Machine-learning estimates, not calculations

I4/mcm Cr5B3(001) on I-42m Cu2ZnGeSe4(001)
functional: ML-predicted r2SCAN+rVV10
remark: this method failed a lab check: work of separation
work of separation W_sep: 3.39 J m-2

Ir2Si(001) on KMgF3(100)
functional: ML-predicted r2SCAN+rVV10
remark: this method failed a lab check: work of separation
work of separation W_sep: 0.57 J m-2

Fm-3m KF(100) on Fd-3m ZnAl2O4(100)
functional: ML-predicted r2SCAN+rVV10
work of separation W_sep: 0.95 J m-2

Pd(111) on VSi2(11−21) (C40 structure)
functional: ML-predicted r2SCAN+rVV10
remark: this method has passed no lab check, and failed one on pairs that react
work of separation W_sep: 4.37 J m-2

I4/mmm Ba3In2O6(001) on P4/nmm PrOCl(001)
functional: ML-predicted r2SCAN+rVV10
work of separation W_sep: 0.5 J m-2

Al(001) deposited on Al2O3(01−12) (corundum structure)
functional: ML-predicted r2SCAN+rVV10
remark: this method failed a lab check: a work of adhesion's change between two substrates
work of separation W_sep: 1.07 J m-2

Ti5Se4(100) on ZnGa2O4(110)
functional: ML-predicted r2SCAN+rVV10
remark: this method failed a lab check: work of separation
work of separation W_sep: 1.28 J m-2

TbAs(100) on GaSb(100)
functional: ML-predicted r2SCAN+rVV10
remark: this method failed a lab check: work of separation
work of separation W_sep: 1.08 J m-2

Nb3B4(001) on NbSi2(10-10)
functional: ML-predicted r2SCAN+rVV10
work of separation W_sep: 4.13 J m-2

Fd-3m ZrW2(100) on P63/mmc Zn(0001)
functional: ML-predicted r2SCAN+rVV10
work of separation W_sep: 3.42 J m-2

BaAl2O4(0001) on ScAlN2(100) [wurtzite (11-20)]
functional: ML-predicted r2SCAN+rVV10
work of separation W_sep: 2.29 J m-2

SrRuO3(010) on LiPd(10-10)
functional: ML-predicted r2SCAN+rVV10
work of separation W_sep: 2.96 J m-2

P-6m2 ZrTe(10-11) on Pnma PtGe(101)
functional: ML-predicted r2SCAN+rVV10
work of separation W_sep: 2.59 J m-2

NbAs(001) on Pd7Se4(010)
functional: ML-predicted r2SCAN+rVV10
work of separation W_sep: 3.63 J m-2

MnPt(101) on SrAgP(10-10)
functional: ML-predicted r2SCAN+rVV10
remark: this method failed a lab check: work of separation
work of separation W_sep: 1.58 J m-2

NbTe4(111) on TiSb2(110)
functional: ML-predicted r2SCAN+rVV10
work of separation W_sep: 1.23 J m-2

Pd(001) on B-ended ScB2(11−21) (aluminium diboride structure)
functional: ML-predicted r2SCAN+rVV10
remark: this method has passed no lab check, and failed one on pairs that react
work of separation W_sep: 4.27 J m-2

Nb3Se4(10-10) on Ta2N(10-10)
functional: ML-predicted r2SCAN+rVV10
work of separation W_sep: 1.98 J m-2

FeRh(100) on V3B4(001)
functional: ML-predicted r2SCAN+rVV10
work of separation W_sep: 6.86 J m-2

ScSe(100) on PbS(100)
functional: ML-predicted r2SCAN+rVV10
remark: this method failed a lab check: work of separation
work of separation W_sep: 0.44 J m-2

TiAlN2(001) [rock salt (100)] on CoGe2(110)
functional: ML-predicted r2SCAN+rVV10
work of separation W_sep: 2.93 J m-2

PtGe2(110) on orthorhombic SrZrO3(001)
functional: ML-predicted r2SCAN+rVV10
remark: this method failed a lab check: work of separation
work of separation W_sep: 1.29 J m-2

Pt(111) on Cs2ZrCl6(100)
functional: ML-predicted r2SCAN+rVV10
remark: this method failed a lab check: work of separation
work of separation W_sep: 0.32 J m-2

TaNi3(001) on Pb(111)
functional: ML-predicted r2SCAN+rVV10
work of separation W_sep: 2.63 J m-2